amorphous Hf67Ge33 oxide; ML-r2SCAN (remark: a learned potential made the glass); low-frequency dielectric constant: 15
La-Ga-O glass (cation ratio La:Ga = 52:48); ML-r2SCAN (remark: a learned potential made the glass); low-frequency dielectric constant: 19
SiZnON glass (35.3 at.% Si, 6.7 at.% Zn, 19.1 at.% O and 38.8 at.% N); ML-r2SCAN (remark: a learned potential made the glass); low-frequency dielectric constant: 8
tantalum bismuth silicon oxide glass (Bi/(Ta+Bi+Si) = 0.32, Si/(Ta+Bi+Si) = 0.05); ML-r2SCAN (remark: a learned potential made the glass); low-frequency dielectric constant: 22